Estimated by a model fitted to DFT

compound  functional  remark  result
SrAg<sub>5</sub>(10-10) on a Pt<sub>3</sub>Ge(211) substrate  surrogate r2SCAN+rVV10  -  work of separation (WoS) 2.7 J/m2
I4/mmm Y2BiO2(101) on P4/mmm TiAl(001)  surrogate r2SCAN+rVV10  -  work of separation (WoS) 2.5 J/m2
PtSb(10-10) on a MgGeP<sub>2</sub>(110) substrate  surrogate r2SCAN+rVV10  this method failed a lab check: work of separation  work of separation (WoS) 1.4 J/m2
TaC(100) on a KInTe<sub>2</sub>(211) substrate  surrogate r2SCAN+rVV10  this method failed a lab check: work of separation  work of separation (WoS) 0.7 J/m2
ScS(100) on a Bi<sub>2</sub>Te<sub>3</sub>(0001) substrate  surrogate r2SCAN+rVV10  this method failed a lab check: work of separation  work of separation (WoS) 0.7 J/m2
Be(0001) on WO3(010) (monoclinic tungsten trioxide structure)  surrogate r2SCAN+rVV10  this method failed a lab check: a work of adhesion's change between two substrates  interfacial cleavage energy 1.6 J/m2
Fm-3m ScAs(100) on P41212 MgAs4(100)  surrogate r2SCAN+rVV10  this method failed a lab check: work of separation  work of separation (WoS) 0.7 J/m2
Pm-3m NbIr3(110) on P2/c YTaO4(001)  surrogate r2SCAN+rVV10  this method failed a lab check: work of separation  work of separation (WoS) 1.9 J/m2